These calculated values have been blurred a little, so none is exact

{"compound": "HfZrO4", "space_group": "Pc", "system": "Mg on Hf's site next to interstitial H, an ordered alloy", "method": "approximate HSE06", "remark": "the host may rearrange around Mg_Hf–H_i(+1); the host may rearrange around Mg_Hf(0)", "E_b ((Mg_Hf-Hᵢ)⁺ from Mg_Hf⁰ + Hᵢ⁺, positive = bound) [eV]": 1.38}
{"compound": "β-Ga2O3", "space_group": "C2/m", "system": "Be on Ga's site next to F on O's site", "method": "approximate HSE06", "transition level ε(+/0) measured from the VBM [eV]": 0.99}
{"compound": "corundum (Al₂O₃)", "system": "Ga_Al–N_O center", "method": "approximate HSE06", "E_b (neutral defects, positive = bound) [eV]": 0}
{"compound": "cubic GaAs", "system": "Cu_Ga–Zn_Ga center", "method": "approximate HSE06", "transition level ε(-/2-) measured from the VBM [eV]": 0.5}
{"compound": "hexagonal La₂O₃", "system": "Si_La–Y_La center", "method": "approximate HSE06", "E_b (Fermi level in the middle of the gap, positive = bound) [eV]": 0.12}
{"compound": "diamond-cubic Ge", "space_group": "Fd-3m", "system": "S on Ge's site next to interstitial H", "method": "approximate HSE06", "remark": "at or just beyond a band edge in HSE06", "transition level ε(+/-) measured from the VBM [eV]": 0.14}
{"compound": "monoclinic InGaZnO₄", "space_group": "P2/m", "system": "F_O–N_O center, compositionally ordered alloy", "method": "approximate HSE06", "remark": "the host may rearrange around N_O(+2)", "E_b ((F_O-N_O)³⁺ from F_O⁺ + N_O²⁺, positive = bound) [eV]": -0.6}
{"compound": "hexagonal BN", "system": "Be hopping between interstitial positions, charge state +2", "method": "approximate r²SCAN", "migration energy in the (0 0 1) plane [eV]": 0.17}
{"compound": "MgO", "space_group": "Fm-3m", "system": "Cl migration by the vacancy mechanism, rock-salt, on O's site, paired with a vacancy of O, charge +1", "method": "approximate r²SCAN", "remark": "At the highest saddle the closed shell isn't the lowest electronic state", "barrier to long-range migration in three dimensions [eV]": 5.01}
{"compound": "beta-Si₃N₄", "system": "C_Si–P_Si center", "method": "approximate HSE06", "E_b (neutral defects, positive = bound) [eV]": 1.94}
{"compound": "wurtzite GaN", "space_group": "P63mc", "system": "O on N's site next to interstitial H", "method": "approximate HSE06", "E_b ((O_N-Hᵢ)²⁺ from O_N⁺ + Hᵢ⁺, positive = bound) [eV]": -0.49}
{"compound": "w-AlN", "system": "Ca_Al–Sc_Al center", "method": "approximate HSE06", "E_b (neutral defects, positive = bound) [eV]": -0.1}
{"compound": "diamond cubic Si", "space_group": "Fd-3m", "system": "Pt on Si's site next to interstitial F", "method": "approximate HSE06", "transition level ε(+/0) measured from the VBM [eV]": 0.65}
{"compound": "Cu2O", "space_group": "Pn-3m", "system": "Zn on Cu's site next to a vacancy of O", "method": "approximate HSE06", "E_b ((Zn_Cu-V_O)⁰ from Zn_Cu⁰ + V_O⁰, positive = bound) [eV]": 0.06}
{"compound": "4H-SiC", "space_group": "P63mc", "system": "interstitial O", "method": "approximate HSE06", "transition level ε(0/2-) measured from the VBM [eV]": 2.1}
{"compound": "fluorite-type NiSi₂", "system": "vacancy-mediated vanadium diffusion on the Ni sublattice", "method": "approximate r²SCAN", "remark": "The search reached its limit of time before it had tried every likely hop, so a lower path is likelier than usual; The final single points moved r2SCAN's barrier by +0.37 eV, so it depends on the k-points, or on which electronic state a run finds; In r2SCAN the search met a form with two or more host atoms on other elements' sites, 2.4 eV under the path's top", "barrier to long-range migration in three dimensions [eV]": 2.97}